Surrogate-model predictions for materials that may not exist (not first-principles results).

With ML-r2SCAN+rVV10, we obtain for triclinic CdCl2H4N2OS [P-1, triclinic] an energy of formation of -0.74 eV per atom.
With ML-r2SCAN, we obtain for VCoSi deposited on Si (110), with Al segregated at the interface an interface energy of 1.25 J/m².
Calculations on NdMgPO [I4/m] with ML-r2SCAN+rVV10 (remark: 4f levels left out) yield an estimated band gap of 1.60 eV.
Calculations on the point defect Si_B in cubic BP [F-43m, cubic] with ML-r2SCAN with HSE06 band edges (remark: further charges may be stable) yield a transition level above valence band (+1/0) of 1.88 eV.
Calculations on amorphous La0.6Ga0.4O1.5 on 4H-SiC with ML-r2SCAN with hybrid band edges (remark: a learned potential made the glass; this method failed a lab check) yield an electron barrier of 0.11 eV.
With ML-r2SCAN+rVV10 with HSE06 band edges, we obtain for monolayer ZrSe2 on Nb2CS2 (remark: this method failed a lab check) an electron barrier of 0.74 eV.
Calculations on Ca6N2Te3 [I4/mmm] with ML-r2SCAN and r2SCAN+rVV10 yield an electronic permittivity of 5.85.
With ML-r2SCAN+rVV10, we obtain for rhombohedral PuRb3S8Y3 [R-3m, rhombohedral] an estimated band gap of 0.90 eV.
With ML-HSE06, we obtain for orthorhombic NbNd3O14TaTb3 [Cmcm, orthorhombic] an electronic permittivity of 4.25.
With ML-r2SCANh, we obtain for monoclinic GdIn3O6 [P21/m, monoclinic] a static permittivity of 15.7.
With ML-r2SCAN, we obtain for monoclinic BrGaZr3 [P21/m, monoclinic] a shear modulus of 41.6 GPa.
With ML-r2SCAN+rVV10 with HSE06 band edges, we obtain for rhombohedral InSe (0001) with an orthorhombic SrCaSn (101) overlayer a valence offset (film less substrate) of 0.85 eV.